amorphous In49Ti30Si21 oxide; ML-r2SCAN (remark: a learned potential made the glass); static dielectric constant 15
Hf in the Cu matrix (T = 400 K); ML-r2SCAN; free energy of segregation to grain boundaries -0.9 eV